Estimated by a model fitted to DFT

crystal; space group; system; functional; remark; result
cubic scandium(III) oxide; -; (Nb_Sc + S_O) complex; ML-HSE06; shallow levels aren't counted; transition level above valence band (+2/+1) 3.65 eV
C; Fd-3m; As on C's site next to Li on C's site; ML-estimated HSE06; shallow levels aren't counted; transition level above valence band (0/-1) 3.04 eV
monoclinic hafnium dioxide; P2₁/c; (F_O + Feᵢ) complex; surrogate HSE06; shallow levels aren't counted; transition level above valence band (+2/+1) 3.28 eV
hexagonal gallium(III) nitride; -; (Mn_Ga + P_N) complex; ML-predicted HSE06; shallow levels aren't counted; transition level above valence band (+2/+1) 0.47 eV
monoclinic gallia; -; (As_Ga + N_O) complex; ML-estimated HSE06; shallow levels aren't counted; transition level above valence band (+2/+1) 0.9 eV
cubic magnesia; Fm-3m; (F_O + Coᵢ) complex; surrogate HSE06; shallow levels aren't counted; transition level above valence band (+1/0) 5.33 eV
4H-carborundum; -; (B_Si + Fe_Si) complex; ML-estimated HSE06; shallow levels aren't counted; transition level above valence band (-1/-2) 1.72 eV
zinc-blende InP; F-43m; interstitial Li next to interstitial Mn; ML-HSE06; shallow levels aren't counted; transition level above valence band (+3/+2) 0.14 eV
diamond cubic Si; Fd-3m; interstitial Na next to interstitial Si; ML-HSE06; shallow levels aren't counted; transition level above valence band (+1/0) 0.64 eV
A-type lanthanum(III) oxide; -; (Ca_La + Nb_La) complex; estimated HSE06; shallow levels aren't counted; transition level above valence band (-1/-2) 5.05 eV
rutile SnO2; P42/mnm; C on Sn's site next to Ga on Sn's site; ML-predicted HSE06; shallow levels aren't counted; transition level above valence band (0/-1) 1.28 eV
α-aluminium oxide; -; (Ti_Al + Cuᵢ) complex; ML-estimated HSE06; shallow levels aren't counted; transition level above valence band (+3/+2) 2.1 eV
2H-aluminium nitride; -; (Mo_Al + Ta_Al) complex; surrogate HSE06; shallow levels aren't counted; transition level above valence band (+4/+3) 0.89 eV
sinoite (disilicon dinitride oxide); -; (P_O + Crᵢ) complex; ML-predicted HSE06; shallow levels aren't counted; transition level above valence band (+2/+1) 0.66 eV
zinc-blende Si₀.₅Ge₀.₅; -; (Hf_Si + V_Si) complex, compositionally ordered alloy; ML-predicted HSE06; shallow levels aren't counted; transition level above valence band (-1/-2) 0.76 eV
wurtzite beryllia; P6₃mc; (Ca_Be + Nb_Be) complex; estimated HSE06; shallow levels aren't counted; transition level above valence band (-1/-2) 8.83 eV
wurtzite zinc(II) oxide; -; (C_Zn + Si_Zn) complex; ML-estimated HSE06; shallow levels aren't counted; transition level above valence band (+2/+1) 2.32 eV
monoclinic ordered Hf₀.₅Zr₀.₅O₂; Pc; (Re_Zr + Beᵢ) complex, compositionally ordered alloy; ML-predicted HSE06; shallow levels aren't counted; transition level above valence band (-1/-2) 4.84 eV
zinc-blende gallium(III) phosphide; F-43m; (Cd_Ga + Na_Ga) complex; ML-estimated HSE06; shallow levels aren't counted; transition level above valence band (0/-1) 0.19 eV
fluorite calcium difluoride; -; (Hf_Ca + Lu_Ca) complex; surrogate HSE06; shallow levels aren't counted; transition level above valence band (-1/-2) 9.35 eV
2H-tungsten disulphide; P6₃/mmc; defect pair of a F interstitial defect and a vanadium interstitial defect; estimated HSE06; shallow levels aren't counted; transition level above valence band (+1/0) 1.05 eV
cubic gallium(III) arsenide; -; (C_As + Mn_Ga) complex; ML-estimated HSE06; shallow levels aren't counted; transition level above valence band (-1/-2) 0.75 eV
argutite (germanium oxide); -; (As_Ge + Sn_Ge) complex; estimated HSE06; shallow levels aren't counted; transition level above valence band (+1/-1) 3.62 eV